Formula, Symmetry, Case, Method, Remark, Result
Au(001) on a Ca-terminated CaZrO3(010) substrate, -, -, ML-r2SCAN+rVV10 with HSE06 band edges, -, φBn 2.8 eV
WNi4 in contact with AlGaSb2(001), -, -, ML-r²SCAN, -, γ_int 0.5 J/m²
Fr4Zn3F10, C2, -, ML-r2SCAN and HSE06, -, static dielectric constant ε0 9
crystalline Mg3Mo electrode on amorphous HfO2, -, -, ML-r²SCAN, a learned potential made the glass, rigid work of separation 2.4 J/m²
rhombohedral BiFeO3 (10-14) surface, R-3c, -, an ML model of the study of adsorption in HSE06 (starting from r2SCAN's structures), -, HSE06 adsorption energy of OH 1.1 eV
melt-quenched amorphous Co76Ta13P11 (at.%), -, -, ML-r²SCAN, a learned potential made the glass, mass per unit volume 10.2 g/cm3
melt-quenched amorphous Zr59Lu24B17 (at.%), -, -, ML-r²SCAN, a learned potential made the glass; the modulus is about 15% above a fully relaxed glass's, E 73 GPa
Re4GeW2O7, P21/c, (011) surface, ML-GGA-PBEsol, -, work function 5.0 eV
AlSnF7, P3121, Se on F's site, ML-r2SCAN with HSE06 band edges, further charges may be stable, (-/0) defect level above the top of the valence band 5.3 eV
LiAl2S3Br, R-3m, -, ML-HSE, -, predicted band-gap energy 3.7 eV
glassy (TiO2)0.543(Al2O3)0.156(TeO2)0.301, -, -, ML-r2SCAN+rVV10, a learned potential made the glass, energy of formation from the elements -2.7 eV atom⁻¹
Fm-3m BaO(100)/Pnma NiGe(101) junction, -, -, ML-r2SCAN+rVV10, this method failed a lab check, W_sep 1.2 J/m²
Fm-3m MgO(100) covered by Pm-3n Mo3Ga(111), -, -, ML-r2SCAN+rVV10 with HSE06 band edges, this method failed a lab check, φBn 2.6 eV
Lu3Si5 in contact with GaN(10-10), -, -, ML-r²SCAN, -, γ_int 0.1 J/m²
orthorhombic Sc3Rh4Ge4 (110) surface, Immm, -, ML-RPBE, -, E_ads(O) from RPBE -1.3 eV
tetragonal Li5Ni10Sn9, I4_1/acd, -, "ML-r2SCAN, from the Fermi surface", -, average plasma frequency 2.9 eV
amorphous Si76Se24 oxide, -, -, ML-r2SCAN with HSE06's shift, a learned potential made the glass; this method failed a lab check, predicted optical band gap Eg from the Tauc plot 5.4 eV
FeRh2Be, Fm-3m, -, ML-r²SCAN, -, ΔHf -0.5 eV atom⁻¹
1L-MoTe2 on a NiSi2(110) electrode, -, -, ML-r2SCAN+rVV10, -, unrelaxed W_sep 0.4 J/m²
orthorhombic Mn3GeO4, Pmn2_1, -, ML-r2SCAN+U, -, shear elastic modulus 16 GPa
glassy (Y2O3)0.802(SrO)0.198, -, -, ML-r²SCAN, a learned potential made the glass, static k value 17
1L-Sb2Te3 on a PdTe2 electrode, -, -, ML-r2SCAN+rVV10, -, unrelaxed W_sep 0.3 J/m²
Zr3Sn electrode on amorphous ZrO2, -, -, ML-r²SCAN, a learned potential made the glass, rigid work of separation 3.2 J/m²
Fm-3m Rb2PbCl6(111) on Cmce LaOS(111), -, -, ML-r2SCAN+rVV10, this method failed a lab check, W_sep 0.8 J/m²